Estimated by a model fitted to DFT

ML-r2SCAN+rVV10 predicts that a HfSi2 (001)/SrAg5 (10-10) junction has a work of separation W_sep of 1.85 J/m².